Estimates from a network trained on simulations for possibly hypothetical materials (not calculations)

[ML-GW (G0W0@r2SCAN)] As16Ba7CaGa2Sr14 (Cmcm): predicted VBM–CBM gap = 1.0 eV
[ML-r2SCAN+U] barium samarium palladium oxide BaSm2PdO5 (P4/mbm), 300 K: lattice thermal conductivity without isotope scattering = 3.2 W m-1 K-1